| crystal | symmetry | case | method | remark | result |
|---|---|---|---|---|---|
| Sb | R-3m | dilute V solute | ML-r2SCAN+rVV10 | - | enthalpy of solution from the pure element 1.0 eV |
| amorphous Si97Zn3 oxynitride with 13% N | - | - | ML-r2SCAN+rVV10 | a learned potential made the glass | Young modulus 85 GPa |
| BiCuSe₂ | P2₁/c | - | ML-HSE | - | predicted VBM–CBM gap 1.1 eV |
| Cd₄Rb₆(O₂)(PO₄)₆ | P-1 | - | ML-r²SCAN | - | modulus of elasticity in shear 14 GPa |
| Mg2PdAs8 | P4/mmm | neutral Mg vacancy, Mg-rich | ML-r²SCAN | - | formation enthalpy 1.7 eV |
| Y₈ScTaN₁₀ | I4 | - | ML-r²SCAN | - | modulus of elasticity in shear 134 GPa |
| Ba₂Ga₂Se₅ | Pbca | - | ML-r²SCAN | - | electron effective mass m* 0.5 m_e |
| CdTe | F-43m | interstitial tellurium diffusion, path: the easiest | ML-r2SCAN+rVV10 on a learned potential's paths | - | migration energy barrier 0.1 eV |
| a-Ge₈Te₃₀Se₆₂ (at.%) | - | - | ML-r2SCAN with HSE06's shift | a learned potential made the glass; this method failed a lab check | predicted Tauc-plot optical bandgap 1.0 eV |
| Sb(0001)/Sc₂O₃(110) stack | - | - | ML-r2SCAN+rVV10 with HSE06 band edges | this method failed a lab check | Ec − EF at the interface 2.9 eV |
| amorphous Pt₆₇B₁₉P₁₄ alloy (at.%) | - | - | ML-r²SCAN | a learned potential made the glass | formation energy per atom (E_form) -0.3 eV per atom |
| Be₃(AsO₄)₂ | P2₁/c | Oᵢ | ML-HSE | further charges may be stable | transition level ε(+1/0) measured from the VBM 1.6 eV |
| AlV₃S₆ | P-1 | - | ML-r²SCAN | - | ΔHf -1.2 eV per atom |
| Pb₆Se₅ | C2/m | V(Se)×, at the Se-rich extreme | ML-r2SCAN+rVV10 | - | formation enthalpy 2.3 eV |
| CdSnP₂(101) on a ZnTe(110) substrate | - | - | ML-r2SCAN+rVV10 with HSE06 band edges | - | valence band offset of CdSnP₂ with respect to ZnTe -0.1 eV |
| K₃Tl₃Cd₃Ge₂Br₂₀ | Cm | - | ML-r2SCAN+rVV10 | - | hole effective mass 2.1 m_e |
| CdSnSbAs | Cc | Pr(Cd) | ML-r2SCAN+rVV10 with HSE06 band edges | further charges may be stable; 4f levels left out | transition level ε(+1/0) measured from the VBM 0.2 eV |
| a-CaO–SiO₂–P₂O₅ (48.1 mol% CaO, 44.9 mol% SiO₂, 7 mol% P₂O₅) | - | - | ML-r²SCAN | a learned potential made the glass | static dielectric constant 8 |
| CaZn2Ga5 | Immm | - | ML-r²SCAN | - | compression modulus 62 GPa |
| Ga2TeS4 | I4/m | Cl on S's site | ML-r2SCAN+rVV10 with HSE06 band edges | further charges may be stable | transition level ε(+1/0) measured from the VBM 1.5 eV |
| R-3m KPrS2(10-14) on R32 Ni3S2(10-11) | - | - | ML-r2SCAN+rVV10 | this method failed a lab check | separation work 0.9 J/m² |
| Y7B3 | P63mc | - | ML-r²SCAN | - | ΔHf -0.2 eV per atom |
| Al₀.₃₁₂₅Ga₀.₆₈₇₅As/Al₀.₅₆₂₅Ga₀.₄₃₇₅As₀.₆₈₇₅P₀.₁₂₅Sb₀.₁₈₇₅ interface, (110) orientation, at the in-plane lattice constant of GaAs | - | - | ML-HSE06 with spin–orbit coupling | this method failed a lab check | conduction band offset of Al₀.₅₆₂₅Ga₀.₄₃₇₅As₀.₆₈₇₅P₀.₁₂₅Sb₀.₁₈₇₅ with respect to Al₀.₃₁₂₅Ga₀.₆₈₇₅As -0.1 eV |
| TlBa2TaO6 | Fm-3m | - | ML-r2SCAN and HSE06 | - | electronic contribution to the dielectric constant 4.5 |